monoclinic BaZnAs₂O₅ (021) surface in C2/c | ML-r²SCAN | ionization potential 5.57 eV
tetragonal P₂O₅ (100) surface in P4₂/mbc | ML-r²SCAN | ionization potential 9.81 eV
rhombohedral HgGa₄P₄Se (10-11) surface in R3m | ML-r²SCAN | ionization potential 5.46 eV
tetragonal Cs₂Ca₉S₉BrCl (001) surface in P4/mmm | ML-r²SCAN | ionization potential 2.77 eV
CrAs3O6 in C2/m, (010) surface | ML-r²SCAN | ionization potential 5.51 eV
CaNd2IrO6 in P-1, (01-1) surface | ML-r²SCAN (remark: 4f levels left out) | ionization potential 3.75 eV
rhombohedral Ba₅Mn₂Cu₃F₂₀ (0001) surface in R-3m | ML-r2SCAN+rVV10 | ionization potential 4.71 eV
orthorhombic LiPbCl₃ (130) surface in Cmcm | ML-r2SCAN+rVV10 | ionization potential 6.89 eV